Ba9Sr6Li20Bi20 (space group Amm2) / ML-r2SCAN+rVV10 / tensile modulus 56 GPa
Ru3Nb5O (space group P63/mcm, hexagonal) / ML-r²SCAN / tensile modulus 239 GPa
CaHf8Sn7S24 (space group Pm) / ML-r²SCAN / tensile modulus 50 GPa
Mg4Zr2Sc8TiZn15 (space group P-6m2) / ML-r²SCAN / tensile modulus 116 GPa
Zn4V4O11 (space group C2/m) / ML-r²SCAN / tensile modulus 159 GPa
Al3W2Sc4C3 (space group Fmm2, orthorhombic) / ML-GGA-PBEsol / tensile modulus 212 GPa
W2Mg5NaO12 (space group Pn-3, cubic) / ML-r²SCAN / tensile modulus 189 GPa
TaN2 (space group P63/mmc, hexagonal) / ML-r2SCAN+rVV10 / tensile modulus 254 GPa
C12H16Br2MnN8 (space group P-4, tetragonal) / ML-r2SCAN+rVV10 / tensile modulus 14 GPa
InSr3P3 (space group P63/m, hexagonal) / ML-r²SCAN / tensile modulus 62 GPa
Ta2V3Ge2Rh (space group P4/mmm, tetragonal) / ML-r²SCAN / tensile modulus 209 GPa
Sn4CoMgLa6Sr6 (space group Fm-3m, cubic) / ML-r²SCAN / tensile modulus 53 GPa
Al3Ni7Y2 (space group P63/mmc, hexagonal) / ML-r²SCAN / tensile modulus 183 GPa
AgTaBa6Te3O18 (space group R3, rhombohedral) / ML-r²SCAN / tensile modulus 96 GPa
Hf2FSc (space group Fm-3m, cubic) / ML-r2SCAN+rVV10 / tensile modulus 147 GPa
NiThP2O6 (space group Pnn2, orthorhombic) / ML-r2SCAN+U / tensile modulus 105 GPa
Ni3RuSc3 (space group Pnma, orthorhombic) / ML-r²SCAN / tensile modulus 111 GPa
LiRbN2H4S2O6 (space group P-1, triclinic) / ML-r²SCAN / tensile modulus 26 GPa
Mg2Bi2O7 (space group Fd-3m, cubic) / ML-r²SCAN / tensile modulus 192 GPa
Co3P (space group Cmcm) / ML-r²SCAN / tensile modulus 272 GPa
AlIrSc (space group Imma, orthorhombic) / ML-GGA-PBEsol / tensile modulus 202 GPa
Be6Ba2Te7S (space group Ama2, orthorhombic) / ML-r²SCAN / tensile modulus 67 GPa
FeY5Sb4 (space group P4/mmm, tetragonal) / ML-r²SCAN / tensile modulus 89 GPa
In4Nb3Dy2 (space group P21/c, monoclinic) / ML-r²SCAN / tensile modulus 124 GPa